KLi2Ti3F12 (space group R-3m)
functional: ML-r2SCAN+U
basal-plane hole effective mass: 8.0 mₑ

BaNiTiO4 (space group P4122)
functional: ML-r2SCAN+U
basal-plane hole effective mass: 5.5 mₑ

Nd<sub>3</sub>CuSiS<sub>7</sub> (space group P6<sub>3</sub>)
functional: ML-r²SCAN
basal-plane hole effective mass: 1.43 mₑ

FrNbBr<sub>3</sub>Cl<sub>3</sub> (space group R3m)
functional: ML-r2SCAN+rVV10
basal-plane hole effective mass: 1.82 mₑ